Ba4Ga2O7 (space group P21/c); ML-HSE06 (remark: without LO-TO splitting); top optical phonon: 717 cm⁻¹
Ba1 O5 Sn2 (space group #65); ML-r2SCAN; energy of formation: -2.2 eV per atom
C16H36Ag2N8O8 (space group P-1); ML-r²SCAN+rVV10; energy of formation: -0.3 eV per atom
Cl4 F2 Fr2 Mn1 (space group #12); ML-r²SCAN+U; hole mass: 2.5 m_e
Ag2SnTe2Se (space group Cmc21), Nb on Ag's site; ML-HSE06 (remark: further charges may be stable); transition level above valence band (0/-1): 0.6 eV
Rb2YScTe4 (space group Pmma); ML-r²SCAN+rVV10; shear modulus: 20 GPa
β-TeO₃(01-12) on top of chalcopyrite AgGaTe₂(101); ML-r²SCAN+rVV10 (remark: this method failed a lab check); work of separation: 1.8 J/m²
amorphous silicon germanium oxide (Ge/(Si+Ge) = 0.26); ML-r²SCAN with HSE06's shift (remark: a learned potential made the glass; this method failed a lab check); estimated Tauc gap: 6.0 eV